Estimated by a model fitted to DFT

Within estimated HSE06, the C_O-Te_O pair in HfO2 (Pca21) (remark: shallow levels aren't counted) is found to have a +8/+6 transition level relative to the CBM (downward) of 5.28 eV. Within ML-estimated HSE06, a complex of As substituting for O and a Cd atom occupying a Hf site in HfZrO4 (Pc) (an ordered alloy) (remark: shallow levels aren't counted) is found to have a ε(+5/+3) measured down from the conduction band edge of 4.27 eV. The 1NN complex of As at a site normally held by N with one Ca atom in place of a host Al atom in wurtzite AlN (P63mc) was studied in estimated HSE06 (remark: shallow levels aren't counted), where its distance of the 0/-1 level below the conduction band equals 3.26 eV.